Task: estimate the ML-r²SCAN+rVV10 result for amorphous Ta91Sr9 oxide (remark: a learned potential made the glass).
Answer: energy of formation from the elements -3.07 eV per atom

Task: estimate the ML-r²SCAN+rVV10 result for non-crystalline La<sub>2</sub>O<sub>3</sub>–CaO (35.1 mol% La<sub>2</sub>O<sub>3</sub>, 64.9 mol% CaO) (remark: a learned potential made the glass).
Answer: energy of formation from the elements -3.34 eV per atom